# Neural-network predictions for known or invented materials (not calculations)

- NaBr(110) deposited on AgInTe₂(110): ML-r²SCAN+rVV10 with HSE06 band edges Ev(NaBr) - Ev(AgInTe₂) -2.57 eV
- P3121 Te(10-10) on R3m BaTiO3(11-20): ML-r²SCAN+rVV10 with HSE06 band edges Ev(Te) - Ev(BaTiO₃) 2.39 eV
- Li₃Sb(110) deposited on Sr₂Ta₂O₇(010): ML-r²SCAN+rVV10 with HSE06 band edges Ev(Li₃Sb) - Ev(Sr₂Ta₂O₇) 4.25 eV
- GeSe(100) deposited on Ta₂O₅(100): ML-r²SCAN+rVV10 with HSE06 band edges Ev(GeSe) - Ev(Ta₂O₅) 3.78 eV
- KLaO₂(101̄4) deposited on Na₂S(110): ML-r²SCAN+rVV10 with HSE06 band edges Ev(KLaO₂) - Ev(Na₂S) -0.30 eV
- InGaAs₂(100) [zincblende (110)] deposited on YF₃(101): ML-r²SCAN+rVV10 with HSE06 band edges Ev(InGaAs₂) - Ev(YF₃) 6.30 eV
- AgCuS(110) deposited on tetragonal BaTiO₃(110): ML-r²SCAN+rVV10 with HSE06 band edges Ev(AgCuS) - Ev(BaTiO₃) 2.65 eV
- rhombohedral MoS₂(0001) deposited on rhombohedral LaAlO₃(101̄1), fit 2: ML-r²SCAN+rVV10 with HSE06 band edges Ev(MoS₂) - Ev(LaAlO₃) 1.52 eV
- NbO₂(100) deposited on CdAs₂(110): ML-r²SCAN+rVV10 with HSE06 band edges Ev(NbO₂) - Ev(CdAs₂) -0.44 eV
- LiNbO₂(0001) deposited on tetragonal BaTiO₃(110): ML-r²SCAN+rVV10 with HSE06 band edges Ev(LiNbO₂) - Ev(BaTiO₃) 3.20 eV
- InAs(110) deposited on cubic HfO₂(110): ML-r²SCAN+rVV10 with HSE06 band edges Ev(InAs) - Ev(HfO₂) 2.84 eV
- RbYS₂(0001) deposited on hexagonal MoS₂(0001): ML-r²SCAN+rVV10 with HSE06 band edges Ev(RbYS₂) - Ev(MoS₂) 0.84 eV
- GaSb(111)A deposited on MoSe₂(0001): ML-r²SCAN+rVV10 with HSE06 band edges Ev(GaSb) - Ev(MoSe₂) 1.02 eV
- MnTe(0001) deposited on BaS(100): ML-r²SCAN+rVV10 with HSE06 band edges Ev(MnTe) - Ev(BaS) -0.17 eV
- KMgF₃(110) deposited on InPO₄(010): ML-r²SCAN+rVV10 with HSE06 band edges Ev(KMgF₃) - Ev(InPO₄) -2.01 eV
- ZnTe(110) deposited on Ba₂NF(101̄4): ML-r²SCAN+rVV10 with HSE06 band edges Ev(ZnTe) - Ev(Ba₂NF) -0.29 eV